YSc₂N₃ (P3̄m1), S_N by ML-HSE06 (remark: further charges may be stable) → ε(+/0) − Ev 0.87 eV